Estimates, from a fitted model

For each compound: ML-estimated refractive index; ML-estimated bulk modulus [GPa]; ML-estimated ion-clamped dielectric constant; ML-estimated Debye temperature [K]; ML-estimated heat of formation [eV/atom]
InAgP₂, 4.07 75 16.4 258 -0.16
Co₃NdLi₃S₅O₂₁, 1.65 58 2.79 457 -1.93
N2H8WO4 [Pnma], 1.66 19.4 2.81 300 -0.92
Al₂Ca₄Sr₂Si₉H₂O₂₈, 1.64 103 2.70 585 -3.22
BeSiAs₂, 3.16 87 9.4 457 -0.29
Nb₀.₂₁Ta₀.₇₉BO₄ [I4₁/amd], 2.20 286 4.84 697 -2.95
Y₀.₄₆Hf₀.₅₄O₁.₉, 2.00 175 4.05 509 -3.87
Sr₂SeO, 2.10 59 4.18 268 -2.67
selenium hydride, 1.84 7.9 3.33 166 -0.06
Li2Mn2Te3O12, 1.92 101 3.73 440 -1.63
Y₂SrTeS₃, 2.48 60 5.9 268 -2.26
K3Ge(BrO3)F6, 1.45 21.9 2.19 251 -2.05
FeHg₃Cl₅, 2.01 20.6 4.14 134 -0.82
Zr₀.₇₃Y₀.₂₇O₁.₈₉₃, 2.12 164 4.49 556 -3.84
GdCrClO4, 1.96 55 3.94 297 -2.50
AgLi₃GeO₄, 1.76 73 3.10 418 -1.86
Yb3ClO4, 1.95 100 3.72 318 -3.53
KEuICl2, 1.71 21.5 2.93 166 -2.32
Ho₂Mg₃O₅H₂, 1.95 124 3.84 528 -2.76
Sc₁.₈₄Cr₀.₁₆O₃, 2.03 188 4.00 680 -3.78
Rb2Cd5P4, 3.26 38.5 9.2 225 -0.37
La0.995Er0.005OBr, 2.06 54 4.29 258 -3.36
Tb₃K₁₀Br₁₉, 1.65 13.9 2.72 146 -2.11
Cd₂Be₃Sr₃C₄O₁₆, 1.70 83 2.89 408 -2.35